The numbers that follow are not calculations or measurements: all are machine-learned estimates of what the specified method would give. Some random noise has been added.

The ML-estimated DFT-r2SCAN result for the best-site segregation energy of Pd at an interstitial site at an interface site in the Pd (fcc)/SiGe(110) stack (remark: an idealized interface) is -2.6 eV.
Q: What is the ML-estimated DFT-r2SCAN separation energy per unit area (after relaxation, impurity kept on the side that minimizes the energy) for NiSi(011) coated with Cu(001), with N impurities at 7.6e14 cm⁻² at the boundary (remark: not checked against measurements)? A: 1.8 J/m².
The ML-estimated DFT-HSE06 data give the E_bind (neutral defects, > 0 is attractive) for a pair made of a Co interstitial defect and Zr replacing Mo in molybdenite (molybdenum disulfide) (P63/mmc, No. 194) as 0.8 eV.
For the Pd(111)/OsO₂(110) interface with an amount of F equivalent to 0.30 ML (remark: not checked against measurements), the work of separation (relaxed separated slabs minus the joined interface, per unit area, with the impurity on its preferred side) expected from ML-estimated DFT-r2SCAN is 1.05 J/m².
If you need the binding energy (positive if they attract) (between neutral defects) for H on O's site next to interstitial W in rutile TiO2 (P42/mnm), ML-estimated DFT-HSE06 gives 1.70 eV.
Next is the Agᵢ-Au_Si associate in diamond cubic Si (Fd-3m), where ML-estimated DFT-HSE06 puts the association energy (neutral pair from neutral constituents, isolated defects minus complex) at 1.4 eV.
Q: What is the ML-estimated DFT-HSE06 pair binding energy for neutral pair from neutral constituents (isolated defects minus complex) for a Br–Mn defect pair (Br_Si–Mnᵢ) in diamond cubic elemental silicon (Fd3̄m, cubic)? A: 1.9 eV.
For In substituting for Si at the interface between Sr₅Si₃ (relaxed from COD 8101453) and SiGe(001) (remark: an idealized interface), we find the ML-estimated DFT-r2SCAN segregation energy (best interface site versus semiconductor bulk, negative values favour pile-up) to be about -0.9 eV.
For Na(110) on TaN-terminated ε-TaN-type TaN(0001) with F at 3/4 monolayer coverage trapped beneath the film (remark: not checked against measurements), ML-estimated DFT-r2SCAN gives the interfacial work of separation (both surfaces relaxed, impurity retained by the one that binds it more strongly) as 1.1 J/m².
